# Properties predicted by machine learning for materials that may not exist

ML-r2SCAN+rVV10 with HSE06 band edges run on cubic Si(100)/rhombohedral Bi₂Se₃(0001) stack finished: valence-band edge of the film above that of the substrate = 0.27 eV
ML-PBEsol run on Y₆Pd₂S (Pm-3n) finished: rigidity modulus = 25.3 GPa
ML-r²SCAN run on SiSn7GeO18 (P21) finished: isotropic average of the lattice thermal conductivity tensor at room temperature without isotopic disorder (phonon Boltzmann equation, r2SCAN meta-GGA) = 12.4 W/m·K
ML-PBEsol run on Sr₃CaPt (Cm) finished: bulk modulus B_0 = 19.0 GPa
ML-RPBE run on Fe₅Ga₃ (Cmmm), (221) facet finished: energy of oxygen adsorption with the revised Perdew–Burke–Ernzerhof (RPBE) functional = -0.31 eV
ML-r²SCAN run on SmMg₆Sc₄RuO₁₆ (R-3) (remark: without LO-TO splitting) finished: top zone-centre optical mode = 696 cm^-1
ML-r²SCAN run on Co₃SeS₅ (P2₁) (remark: without LO-TO splitting) finished: top zone-centre optical mode = 398 cm^-1
ML-r2SCAN+rVV10 with HSE06 band edges run on cubic Ca(110)/cubic SrO(100) stack (remark: this method failed a lab check) finished: electron Schottky barrier = 0.32 eV